Estimates, from a fitted model

Columns: ML-estimated band gap [electronvolts]; ML-estimated heat of formation [eV/atom]; ML-estimated thermal expansion coefficient [10⁻⁶/K]
CuGeN6 | 3.2 0.60 21
Sr4.7Ca0.3Si3 | 0.9 -0.46 16
PtS1.9Se0.1 | 0.9 -0.37 10
O6SeSm2 | 4.5 -2.7 10
Mg1.92Ba2Cd0.08Sb2O | 0.9 -1.5 16
Cd9Na4Sb9 | 0.38 -0.23 24
Cu0.9Pb0.1F | 2.4 -1.4 16
Lu0.13Tm0.87VO4 (No. 141) | 3.7 -3.2 4.8
MoO6Pb2Zn | 2.9 -1.7 12
Ce4N2O3 | 1.3 -2.9 11
Al2Na2S6Sn | 2.9 -1.2 15
FeTe0.22S1.78O5Br | 2.9 -1.3 15
Dy2Te7Zr2 | 0.26 -1.3 13
InCl3O9 | 6.2 -0.34 37
NaO2Sb | 2.8 -1.7 19
BPb5.94Fe0.06BrO7 | 2.7 -1.5 18